* CaEr3InGa8Au4(01-12) (R3m): ML-r²SCAN r²SCAN adsorption energy of HCOO -3.30 eV